Surrogate-model predictions

* 4H-SiC, complex of a Li_C substitution and palladium replacing a silicon atom: surrogate HSE06 stabilization energy of the pair in Li_C(0) + Pd_Si(-1) → Li_C–Pd_Si(-1) 2.27 eV